Predictions of a model fitted to DFT for known or invented materials.

When monoclinic calcium magnesium oxide (P2, No. 3) (for T = 300 K) is calculated with ML-r2SCAN, the cutoff frequency for 50% of the phonon heat transport is 95 cm^-1.

We ran ML-r²SCAN+rVV10 on orthorhombic barium yttrium copper selenide BaYCuSe3 (Pnma, No. 62) and found that its bulk modulus under hydrostatic loading is 52 GPa.